A fitted model's guesses for materials that may not exist (not first-principles results).

ML-r²SCAN with HSE06 band edges run on Nb₃TaLi₄O₁₂ (R3), Mn_Ta, optimal growth conditions for forming the defect (remark: further charges may be stable) finished: defect formation energy with E_F halfway between the VBM and CBM = 0.48 eV
ML-r²SCAN+rVV10 with HSE06 band edges run on single-layer GaTe on a Sb(01-12) electrode (remark: this method failed a lab check) finished: Φ_Bn = 0.65 eV